Predictions of a model fitted to DFT for real and hypothetical materials

[ML-r2SCAN shifted to the HSE06 gap] cubic rubidium calcium chloride: long-wavelength refractive index = 1.61
[ML-r2SCAN shifted to the HSE06 gap] ZnBi4O8 (P1): long-wavelength refractive index = 2.46
[ML-r2SCAN+rVV10 shifted to the HSE06 gap] CCl4FMgNa3O7P2 (P21/m): long-wavelength refractive index = 1.562
[ML-r2SCAN+rVV10 shifted to the HSE06 gap] Hg5H6O3 (P21/c): long-wavelength refractive index = 2.36
[ML-r2SCAN+rVV10 shifted to the HSE06 gap] Rb2BiUTe4 (P2/m): long-wavelength refractive index = 2.70
[ML-r2SCAN+rVV10 shifted to the HSE06 gap] Bi2GeO4I2 (P-1): long-wavelength refractive index = 2.29
[ML-r2SCAN shifted to the HSE06 gap] BaGeIrO6 (P312): long-wavelength refractive index = 2.29
[ML-r2SCAN shifted to the HSE06 gap+SOC] CsS2IO8 (C2/m): long-wavelength refractive index = 1.74